Surrogate-model predictions for materials that may not exist (not first-principles results):

Q: What does ML-r²SCAN give for KMnP (potassium manganese phosphide) (space group P4/nmm, tetragonal)?
A: The maximum spin moment within an atomic sphere is 3.90 μ_B.

Q: What does ML-r²SCAN give for Sc2IrO5 (space group R-3m)?
A: The mean atomic volume is 11.6 Å3/atom.